Estimates for ideal, clean interfaces

Compound  Functional  Remark  Work of separation [J/m2]
P63/mmc Ta4AlC3(0001) on Fm-3m Rb2Se(110)  ML-r²SCAN+rVV10  this method failed a lab check: work of separation  1.1
Ti2O(10-10) (P-3m1)/Au(111) (Fm-3m) stack  ML-r²SCAN+rVV10  -  4.3